# Predictions of a model fitted to DFT (not first-principles results)

[ML-DFT-r2SCAN] Ca2PtNi2 in C2/c: maximum plasma frequency = 3.21 eV